{"compound": "Na₂SrSnS₄", "space_group": "I-42m", "method": "ML-r2SCAN + SOC", "spin-splitting parameter α of the valence band [eV Å]": 0.085}
{"compound": "SrY₂Cu₂Bi₂Se₂S₆", "space_group": "P4/m", "method": "ML-r2SCAN + SOC", "spin-splitting parameter α of the valence band [eV Å]": 0.000}